Machine-learning estimates, not calculations

| Formula | Space group | Case | Functional | Remark | Result |
|---|---|---|---|---|---|
| monoclinic zirconium(IV) oxide | P21/c, #14 | vanadium interstitial paired with a Zn dopant on a Zr site | surrogate HSE06 | - | binding energy (positive if they attract) (Zn_Zr(-2) + vanadium_i(+1) → Zn_Zr–vanadium_i(-1)) 1.29 eV |
| 4H-SiC | - | H_C-Cu_i complex | ML-HSE06 | - | binding energy with pair and constituents neutral 3.54 eV |
| β-Ga2O3 | - | Al on the Ga site next to a N interstitial | ML-estimated HSE06 | shallow levels aren't counted | transition level above valence band (+1/0) 2.37 eV |
| monoclinic HfO2 | - | S on the O site beside Li on the Hf site | surrogate HSE06 | shallow levels aren't counted | E_C − ε(+1/-1) 3.08 eV |
| silicon-I | - | interstitial vanadium atom paired with an interstitial O atom | estimated HSE06 | - | binding energy E_b ((Oᵢ–vanadiumᵢ)⁺² formed from Oᵢ⁰ + vanadiumᵢ⁺², positive = bound) 0.58 eV |
| theta-Al2O3 | - | one N atom in place of a host O atom directly beside Cu at a site normally held by Al | surrogate HSE06 | - | pair binding energy for a Fermi level at the valence band's top 2.22 eV |
| bulk hexagonal BN | - | W occupying one B site adjacent to C occupying one N site | estimated HSE06 | - | binding energy evaluated at the conduction band's bottom 0.15 eV |
| hexagonal GaN | - | complex of As replacing a N atom and Ga at a N site | ML-HSE06 | - | binding energy for As_N(0) + Ga_N(+2) → As_N–Ga_N(+2) 0.95 eV |
| β-Si3N4 | - | Se at a N site paired with interstitial O | surrogate HSE06 | - | binding energy (positive if they attract) (Fermi level at the conduction band's bottom) -0.18 eV |
| diamond | - | Cl_i-Cr_i pair | surrogate HSE06 | - | binding energy, neutral complex from neutral partners 3.04 eV |
| GeO2 | - | mobile interstitial Br in charge state +1, rutile | ML-estimated HSE06 | - | diffusion barrier 0.66 eV |
| fluorite CaF2 | - | Cd in place of one Ca atom paired with Sc in place of one Ca atom | ML-predicted HSE06 | shallow levels aren't counted | +1/-1 ionization level above the VBM 7.84 eV |
| hexagonal La2O3 | - | 1NN complex of one F atom in an interstitial position with C substituting for La | surrogate HSE06 | - | binding energy (positive if they attract) (C_La(+1) + F_i(0) → C_La–F_i(+1)) 0.77 eV |
| α-quartz SiO2 | P3221 | first-neighbour pair formed by Zr on the Si sublattice and the Na_Si substitutional defect | ML-predicted HSE06 | shallow levels aren't counted | ε(+1/0) measured down from the conduction band edge 6.2 eV |